{"formula": "CdSnAs₂", "sg": "#122", "case": "point defect As_Cd", "xc": "ML-r2SCAN with HSE06 band edges", "remark": "further charges may be stable", "(0/1-) CTL above the VBM [eV]": 0.61}
{"formula": "Tl₂SrS₂", "sg": "#166", "xc": "ML-r2SCAN and r2SCAN+rVV10", "total (electronic + ionic) dielectric constant": 17.0}
{"formula": "bcc Ta", "case": "Si in dilute solid solution", "xc": "ML-r2SCAN", "dissolution energy from the elemental solute [eV]": -0.68}
{"formula": "crystalline MoZn/a-SiO₂ stack", "xc": "ML-r2SCAN", "remark": "a learned potential made the glass; this method failed a lab check", "metal gate effective work function [eV]": 4.13}